Learned estimates of DFT results (not first-principles results):

According to ML-r²SCAN+U, Li3Mo4O8 (P2) has a compression modulus of 114 GPa.